Values estimated by a neural network for materials that may not exist.

Compound & Symmetry & Theory & Remark & Result \\
\hline
gallium nitride–a-NdNbO4 interface & - & ML-r2SCAN with hybrid band edges & a learned potential made the glass; this method failed a lab check; 4f levels left out & ΔE_c (NdNbO4 relative to GaN) 1.27 eV \\
F4TlY & P4/mmm & ML-DFT (r2SCAN) & - & static ε_r 13.7 \\
LiGaO2 & Pna21 & ML-DFT (r2SCAN) & - & average lattice thermal conductivity κ_L at 300 K without isotope scattering (Boltzmann transport equation, r2SCAN) 23.2 W/(m·K) \\
amorphous Ag6Ge12Te70Ga12 & - & ML-r2SCAN+rVV10 & a learned potential made the glass & E_form -0.03 eV atom⁻¹ \\
RbSSiTe2Tl & C2/m & ML-r2SCAN+rVV10 & - & predicted E_gap 1.75 eV \\
HfO32Sn8Ti7 & Fmm2 & ML-hybrid DFT (HSE06) & - & formation energy from the elements -2.42 eV atom⁻¹ \\
amorphous Si61Ta31Ti8 oxynitride with 6% N & - & ML-DFT (r2SCAN) & a learned potential made the glass & E_form -2.80 eV atom⁻¹ \\
Cd3F4N4SrZn4 & P212121 & ML-DFT (r2SCAN) & - & average lattice thermal conductivity κ_L at 300 K without isotope scattering (Boltzmann transport equation, r2SCAN) 1.33 W/(m·K) \\